Rough figures, taken from calculations and perturbed at random

4H-SiC (space group P63mc), P substituting for Si next to C at a site normally held by Si | approximate HSE06 | binding energy with the Fermi level at mid-gap: -0.43 eV